None of the values below was calculated or measured; each is a machine-learned estimate of what the named method would yield. Some random noise has been added.

Question: For chromium(110) bonded to niobium monoboride (111) with 0.60 ML of Cr in between (remark: this method has passed no lab check, and failed one on pairs that react), what is the relaxed film-substrate work of separation in ML-estimated r²SCAN+rVV10? Answer: about 4.13 J/m².
For tungsten(110)/rock salt-structured tantalum nitride (110) with S at an areal density of 2.4 nm^-2 between film and substrate (remark: this method has passed no lab check, and failed one on pairs that react), the interfacial work of separation (both surfaces relaxed, impurity retained by the one that binds it more strongly) expected from ML-estimated r²SCAN+rVV10 is 2.49 J/m².
The value we adopt for the ML-estimated DFT (r2SCAN) relaxed adhesion energy (work per area to split the interface, minimized over which surface keeps the impurity) of a film of calcium(111) on scandium oxide (110) with Si at 1.64 monolayer coverage at the interface (remark: not checked against measurements) is 0.7 J/m².
Checked the ML-estimated DFT (r2SCAN) interfacial work of separation for the gold(111)-on-B-terminated ditungsten boride (001) interface carrying Al at a coverage of 0.69 ML (remark: not checked against measurements) and got 2.39 J/m².
The ML-estimated DFT (r2SCAN) functional places the work of separation (relaxed, with the impurity staying on whichever surface gives the lower energy) for the niobium(110)/magnesium fluoride (101) interface with 3.9e14 S atoms per square centimetre (remark: not checked against measurements) at 0.09 J/m².
Method: ML-estimated DFT (r2SCAN); property: interfacial work of separation; structure: palladium(001) bonded to molybdenum dioxide (100) with 0.80 ML of Al in between (remark: not checked against measurements); value: about 2.1 J/m².
With exchange and correlation described by ML-estimated DFT (r2SCAN), the impurity-modified work of separation for the nickel(111)/magnesium gallate (001) boundary decorated with 13.7 atoms/nm² of B (remark: not checked against measurements) is 1.2 J/m².
At the ML-estimated r²SCAN+rVV10 level, the separation energy per unit area (after relaxation, impurity kept on the side that minimizes the energy) for the gold(111)/tantalum(V) nitride (011) stack with H at 8.0 atoms per nm² between the layers (remark: this method failed its lab check) is about 0.4 J/m².
For a system consisting of palladium(111) on ruthenium dioxide (110) with 8.9 atoms of Cl per square nanometre trapped beneath the film (remark: not checked against measurements), the ML-estimated DFT (r2SCAN) relaxed separation work (lower of the values for leaving the impurity on the film or on the substrate) is 0.5 J/m².
If ML-estimated DFT (r2SCAN) is used for the osmium(0001)/calcium fluoride (111) boundary decorated with H at a coverage of 0.15 ML (remark: not checked against measurements), the resulting work of separation is 0.4 J/m².
